A fitted model's guesses for known or invented materials (not first-principles results):

Q: What does ML-r2SCAN+rVV10 give for RbDyTe2 (#166)?
A: The cohesive energy is 4.23 eV per atom.

Task: estimate the ML-r2SCAN result for TbNiIn (#189).
Answer: longitudinal elastic wave velocity (vl) 3.81 km/s

Q: What does ML-r2SCAN shifted to the HSE06 gap give for CsLu(CO3)2 (#15)?
A: The static refractive index n(0) is 1.64.

Task: estimate the ML-r2SCAN result for TiHf2 (#141).
Answer: Debye temperature 272 K

Q: What does ML-r2SCAN give for Zn2IrAgN (#123)?
A: The elastic constant C33 is 390 GPa.

Q: What does ML-r2SCAN give for La10Ru3As8Te10 (#87)?
A: The cohesion energy calculated with SO coupling is 4.69 eV per atom.

Q: What does ML-r2SCAN give for PrZnSn (#194)?
A: The spin-orbit-corrected formation energy per atom is -0.73 eV per atom.

Task: estimate the ML-r2SCAN with HSE06 band edges result for Tb replacing Ca (Tb_Ca) in SrCaSi (#62) (in the growth environment that most promotes this defect) (remark: further charges may be stable).
Answer: formation energy at the VBM for charge state +1 -0.47 eV